Estimated by a model fitted to DFT

WP2 (021) covered by Fe (110) by ML-r2SCAN+rVV10 => work of separation per unit area 3.57 J/m²
NaInSe2 (01-12) covered by Pd3S (001) by ML-r2SCAN+rVV10 (remark: this method failed a lab check: work of separation) => work of separation per unit area 0.96 J/m²
Pnnm CaBr2(100) on I4/mcm BaTe2(100) by ML-r2SCAN+rVV10 => work of separation per unit area 0.55 J/m²
BaHfN2 (001) covered by MoSi2 (001) by ML-r2SCAN+rVV10 (remark: this method failed a lab check: work of separation) => work of separation per unit area 0.92 J/m²
NiGe (001) covered by NdGa2 (0001) by ML-r2SCAN+rVV10 => work of separation per unit area 2.66 J/m²
P63mc GaN(10-10) on Pnna BiTaO4(110) by ML-r2SCAN+rVV10 => work of separation per unit area 1.47 J/m²
NiSb (0001) covered by ThIr5 (10-10) by ML-r2SCAN+rVV10 => work of separation per unit area 3.7 J/m²
MnSb (10-11) covered by YGe (001) by ML-r2SCAN+rVV10 => work of separation per unit area 1.82 J/m²